ML-HSE06 hybrid DFT predicts that Ag2CdTiTe4 (I-42m, tetragonal) has an estimated band-gap energy of 1.21 eV. ML-r²SCAN with HSE06 band edges predicts that the O vacancy in CsAs3O8 (C2/c, monoclinic) (remark: further charges may be stable) has a (-/0) CTL above the VBM of 3.54 eV. ML-r²SCAN+rVV10 gives a (1 1 1)-oriented surface of Mg5Nb2O9(O2) (C2/c, monoclinic) a surface formation energy of 1.19 J m-2. ML-r²SCAN+rVV10 gives Sb(0001) on Ti-ended Ti5Si3(0001) (Mn5Si3 structure) (remark: this method failed a lab check) a reversible work per unit area to separate the interface into two free surfaces of 1.94 J m-2. ML-r2SCAN meta-GGA gives SrAlGe (P4/mbm, tetragonal) a ρ(300 K) of 61 μΩ cm. ML-r²SCAN+rVV10 predicts that Sr5Mg2Te6 (Pbam) has a hole effective mass of 1.52 m0. ML-r²SCAN+rVV10 predicts that Cu(111)/La2SiO5(−101) (remark: this method failed a lab check) has a reversible work per unit area to separate the interface into two free surfaces of 0.91 J m-2. ML-r²SCAN+rVV10 with HSE06 band edges gives hexagonal KSnAs(10-10) grown on cubic FeSi(110) a VBO (KSnAs − FeSi) of 0.63 eV. ML-HSE06 hybrid DFT predicts that amorphous Ge68Sc19Ta13 oxide (remark: a learned potential made the glass) has an estimated gap with tail states of 4.82 eV. ML-r2SCAN meta-GGA gives SrCu3Si2 (C2/m) a plasma frequency of 4.37 eV. ML-r²SCAN with HSE06 band edges predicts that a Cl atom occupying an O lattice site in CaAs2O6 (P-31m, trigonal) (remark: further charges may be stable) has a (0/+) CTL above the VBM of 4.62 eV. ML-r²SCAN+rVV10 gives Pd4BiAs2Au (P2/m, monoclinic) a bulk elastic modulus of 132 GPa.